Estimates from a network trained on simulations for known or invented materials (not calculations).

compound  symmetry  case  theory  result
SrIn2P2  P63/mmc  (10-12) surface plane  ML-r²SCAN+rVV10  ionization energy 3.57 eV
SrLaYSnO6  P21/c  -  ML-r²SCAN+U  estimated band gap 4.82 eV
AgPO3  C2/m  -  ML-r2SCAN  optical dielectric constant 3.14
GaTaF6  Ia-3  -  ML-HSE06  optical dielectric constant 2.36